Values estimated by a neural network for possibly hypothetical materials (not first-principles results):

compound, space group, method, estimated band gap [eV]
CsGa4Co2Ni6As4, C2/m, ML-DFT-HSE06, 0.00